Compound; Functional; Remark; Form. energy [eV atom⁻¹]
non-crystalline aluminum yttrium silicon oxide (Al0.38Y0.38Si0.24O1.62); ML-r²SCAN; a learned potential made the glass; -3.35
non-crystalline Ga24.8Al11.6Sr2.9La2.1O55.2N3.5; ML-r²SCAN; a learned potential made the glass; -2.54
amorphous Y47Si44La9 oxynitride with 17% N; ML-r²SCAN; a learned potential made the glass; -3.09
non-crystalline Sr35.2Si12.4O37.8N14.7; ML-r²SCAN; a learned potential made the glass; -2.39
non-crystalline Si24.7Y11.8La1.5O47.8N14.3; ML-r²SCAN; a learned potential made the glass; -2.76
non-crystalline lanthanum silicon yttrium aluminum oxide (La0.41Si0.24Y0.19Al0.16O1.62); ML-r²SCAN; a learned potential made the glass; -3.47
non-crystalline S-As-Sb (31 at.% As and 25 at.% Sb, balance S); ML-r2SCAN+D3; a learned potential made the glass; -0.07
non-crystalline Ge-Te-Ga (43 at.% Te and 13 at.% Ga, balance Ge); ML-r2SCAN+D3; a learned potential made the glass; -0.02
non-crystalline La16Al12Si12O47.3N12.6; ML-r²SCAN; a learned potential made the glass; -2.90
amorphous Ge27Sb26Te47; ML-r2SCAN+D3; a learned potential made the glass; 0.05
non-crystalline silicon aluminum tantalum oxide (Si0.62Al0.3Ta0.08O1.89); ML-r²SCAN; a learned potential made the glass; -2.95
non-crystalline yttrium lanthanum tantalum silicon oxide (Y0.36La0.28Ta0.26Si0.1O1.81); ML-r²SCAN; a learned potential made the glass; -3.44
amorphous Ge15As24Si37Te17Se7; ML-r2SCAN+D3; a learned potential made the glass; -0.02
non-crystalline Si-Ta-O (cation ratio Si:Ta = 85:15); ML-r²SCAN; a learned potential made the glass; -2.93
amorphous S11Si12As6Se71; ML-r2SCAN+D3; a learned potential made the glass; -0.12
non-crystalline silicon tantalum strontium oxide (Si0.49Ta0.27Sr0.24O1.895); ML-r²SCAN; a learned potential made the glass; -3.05
non-crystalline Si26.2Al11.2O49.5N13.1; ML-r²SCAN; a learned potential made the glass; -2.50
non-crystalline Si20.9Al14.2Sr2.2O57.7N5; ML-r²SCAN; a learned potential made the glass; -2.84
amorphous Al59S41 oxynitride with 33% N; ML-r²SCAN; a learned potential made the glass; -2.15
non-crystalline Si30.4Y7.1O44.3N18.1; ML-r²SCAN; a learned potential made the glass; -2.46
non-crystalline Te-Ge-Si (9 at.% Ge and 6 at.% Si, balance Te); ML-r2SCAN+D3; a learned potential made the glass; 0.09
amorphous La57Si31Al12 oxide; ML-r²SCAN; a learned potential made the glass; -3.45
amorphous Sb21Ge11S68; ML-r2SCAN+D3; a learned potential made the glass; -0.19
non-crystalline Si30.1Sr10O38.9N20.9; ML-r²SCAN; a learned potential made the glass; -2.33